* Ta9In4Ag6N5 (space group P4/mbm): ML-r²SCAN incompressibility 157 GPa